Estimates for ideal, clean interfaces

{"formula": "cubic Xe(111) deposited on cubic InAs(110)", "xc": "surrogate r2SCAN+rVV10", "separation work [J m⁻²]": 0.17}
{"formula": "orthorhombic ZrGe2(001) deposited on WC-type MoP(10-11)", "xc": "surrogate r2SCAN+rVV10", "separation work [J m⁻²]": 2.91}
{"formula": "tetragonal Ta2Ni(101) deposited on orthorhombic Pd3S(111)", "xc": "surrogate r2SCAN+rVV10", "separation work [J m⁻²]": 4.73}
{"formula": "cubic SrS(100) deposited on half-Heusler LiAlSi(110)", "xc": "surrogate r2SCAN+rVV10", "separation work [J m⁻²]": 0.47}
{"formula": "rhombohedral RbErS2(10-14) deposited on rhombohedral KLuS2(10-14)", "xc": "surrogate r2SCAN+rVV10", "separation work [J m⁻²]": 1.1}
{"formula": "TiSi2(010) [Cmcm] deposited on rhombohedral Sb2Te2Se(0001)", "xc": "surrogate r2SCAN+rVV10", "remark": "this method failed a lab check: work of separation", "separation work [J m⁻²]": 1.19}
{"formula": "tetragonal YB4(100) deposited on monoclinic CoGe(001)", "xc": "surrogate r2SCAN+rVV10", "separation work [J m⁻²]": 2.93}
{"formula": "rhombohedral RbHoO2(0001) deposited on trigonal PtS2(0001)", "xc": "surrogate r2SCAN+rVV10", "separation work [J m⁻²]": 0.43}